Estimates, from a fitted model

# ML-estimated atomic volume Ω [Å³/atom]; ML-estimated Debye temperature [K]; ML-estimated melting point [K]; ML-estimated volume modulus [GPa]; ML-estimated Young's modulus [GPa]
GeRu2C5Br6O5: 23.8 150 530 9.1 16
Na2PdGe2S6: 23.2 220 860 23.9 29
C₆CeH₄N₂O₇: 11.31 310 650 22.7 34
TbHgW2O8: 13.24 290 1500 124 100
Na2SbO3F: 13.02 400 1300 67 90
Ca₂CoVO₂: 14.29 450 1800 107 150
Rb₂Sr₂(SO₄)₃: 15.27 310 1100 37.6 47
NaTb(MoO₄)₂: 13.70 340 1400 82 80
GdH₁₆C₆S₂Cl₂O (space group P2₁/c): 11.21 280 450 16.8 21
MgGa4SeSb4: 27.9 260 1100 55 70
Cs₂AgVCl₆: 27.6 170 840 25.2 26
YAlAu: 20.5 280 1700 102 130
MnH₅SN₄O₃F₃: 10.80 300 440 23.9 26
Ca₃Hf₃Pt₂O₁₃: 12.57 400 2100 153 170
NaAl₃S₂O₆F₆: 12.29 470 860 42.3 79
Rb₃TbI₆: 47.9 110 930 10.5 13